Machine-learning estimates, not calculations

Task: estimate the ML-predicted r2SCAN result for Mnᵢ migration in hafnia [#29] (polar orthorhombic, q = +4).
Answer: migration barrier 2.91 eV

Q: What does ML-estimated HSE06 give for a silver-for-carbon substitution paired with an oxygen-for-carbon substitution in zinc-blende silicon carbide (remark: shallow levels aren't counted)?
A: The (0/1+) CTL above the VBM is 1.11 eV.